Estimates for ideal, clean interfaces

Within ML-r2SCAN+rVV10, the bcc Cr(100)/tetragonal CuAl2(101) interface is found to have an interfacial work of separation of 3.04 J/m^2. the tetragonal ZnP2(001)/cubic Cu3NbSe4(100) interface was studied in ML-r2SCAN+rVV10, where its interfacial work of separation equals 0.67 J/m^2. the orthorhombic Bi2GeO5(100)/cubic Cu3TaSe4(100) interface was studied in ML-r2SCAN+rVV10, where its interfacial work of separation equals 0.55 J/m^2. Be(0001) on a wurtzite-type ZnO(10−10) substrate was studied in ML-r2SCAN+rVV10 (remark: this method failed a lab check: a work of adhesion's change between two substrates), where its interfacial work of separation equals 1.75 J/m^2.